crystal & space group & case & functional & remark & result \\
\hline
Cd$_{3}$SeTe$_{2}$ & #9 & point defect N$_{\mathrm{Se}}$ & an ML model of the study of a defect (r2SCAN+rVV10, against HSE06's band edges) & further charges may be stable & defect formation energy E$_{f}$ (E$_{F}$ at midgap, most favorable chemical potentials) 2.71 eV \\
CsTeSe3 & P21/c & I on Se's site, in the growth that favours it most & ML-r2SCAN+rVV10 with HSE06 band edges & further charges may be stable & formation energy with the Fermi level at midgap 1.32 eV \\